Estimated by a model fitted to DFT

Q: What does ML-DFT (r2SCAN) give for C migration by the interstitial mechanism in Y3Al5O12 (Ia-3d) (garnet, charge +2)?
A: The migration barrier is 1.41 eV.

Q: What does ML-estimated DFT (r2SCAN) give for H migration by the interstitial mechanism in SiO2 (P3221) (α-quartz, charge +1)?
A: The migration barrier is 0.48 eV.